Neural-network predictions for known or invented materials (not simulated directly)

ML-r²SCAN on a learned potential's paths gives Fe vacancy hopping in FeCoRh2 [#123] (path: the easiest) an activation energy for migration of 1.18 eV.
ML-r²SCAN on a learned potential's paths gives Ag vacancy hopping in Ag3PS4 [#31] (ion charge: 1, path: the easiest) an activation energy for migration of 0.28 eV.
ML-r²SCAN on a learned potential's paths predicts that Ti migration by the vacancy mechanism in Ti7C6 [R-3m] (path: the easiest) has an activation energy for migration of 3.62 eV.
ML-HSE06 on a learned potential's paths gives Mg vacancy hopping in ordered MgTe0.5Se0.5 [#115] (ion charge: 2, path: the easiest) an activation energy for migration of 0.66 eV.
ML-r²SCAN on a learned potential's paths gives diffusion of interstitial Pd in Sc2Pd3Sn2 [#160] (path: the easiest) an activation energy for migration of 0.72 eV.
ML-HSE06 on a learned potential's paths predicts that H vacancy hopping in C17H15BrO2S [#2] (ion charge: 2, path: the easiest) has an activation energy for migration of 0.74 eV.
ML-r²SCAN on a learned potential's paths gives O migration by the vacancy mechanism in Y3GaO6 [Cmc21] (charge: -2, path: the easiest) an activation energy for migration of 0.81 eV.
ML-HSE06 on a learned potential's paths predicts that diffusion of interstitial Ca in Ba2CaWN4 [#70] (ion charge: 2, path: the easiest) has an activation energy for migration of 0.74 eV.
ML-r²SCAN+rVV10 on a learned potential's paths gives diffusion of interstitial Ag in Cs4V4Ag2As4Se19 [#2] (ion charge: 1, path: the easiest) an activation energy for migration of 0.38 eV.
ML-r²SCAN on a learned potential's paths predicts that diffusion of interstitial vanadium in V4CrCo [#123] (path: the easiest) has an activation energy for migration of 0.24 eV.
ML-r²SCAN on a learned potential's paths predicts that Pt migration by the vacancy mechanism in Mn3Pt12In [P4/mmm] (path: the easiest) has an activation energy for migration of 1.53 eV.
ML-r²SCAN on a learned potential's paths predicts that Ru vacancy hopping in TaRu7 [#187] (path: the easiest) has an activation energy for migration of 1.79 eV.
ML-r²SCAN+rVV10 on a learned potential's paths predicts that Ba vacancy hopping in Ba3SiSe5 [#62] (ion charge: 2, path: the easiest) has an activation energy for migration of 1.00 eV.
ML-r²SCAN on a learned potential's paths gives diffusion of interstitial Co in Zr10Sc6Co9Bi3Ir4 [#123] (path: the easiest) an activation energy for migration of 0.92 eV.
ML-r²SCAN on a learned potential's paths gives Fe migration by the vacancy mechanism in VFeGe [Pnma] (path: the easiest) an activation energy for migration of 1.46 eV.
ML-r²SCAN on a learned potential's paths predicts that W vacancy hopping in Gd2W4O15 [#2] (ion charge: 2, path: the easiest) has an activation energy for migration of 2.31 eV.
ML-r²SCAN+U on a learned potential's paths gives Cd vacancy hopping in Ca4Cd6Co5Sb5O30 [#12] (ion charge: 2, path: the easiest) an activation energy for migration of 1.70 eV.
ML-r²SCAN+rVV10 on a learned potential's paths gives diffusion of interstitial Te in CdTe [#216] (path: the easiest) an activation energy for migration of 0.10 eV.
ML-HSE06 on a learned potential's paths gives Hg vacancy hopping in Ba2HgSn [#225] (path: the easiest) an activation energy for migration of 1.00 eV.
ML-r²SCAN on a learned potential's paths predicts that Co vacancy hopping in Sc4HfCo5 [#123] (path: the easiest) has an activation energy for migration of 1.87 eV.
ML-r²SCAN on a learned potential's paths predicts that diffusion of interstitial Sc in Sc5Ge3 [#193] (path: the easiest) has an activation energy for migration of 0.60 eV.
ML-r²SCAN on a learned potential's paths gives Ir vacancy hopping in TiIr [#221] (path: the easiest) an activation energy for migration of 1.43 eV.
ML-HSE06 on a learned potential's paths predicts that S vacancy hopping in Be4BPS4 [#31] (ion charge: -2, path: the easiest) has an activation energy for migration of 2.63 eV.
ML-r²SCAN on a learned potential's paths predicts that O vacancy hopping in LiCd2IO6 [#148] (ion charge: -2, path: the easiest) has an activation energy for migration of 0.93 eV.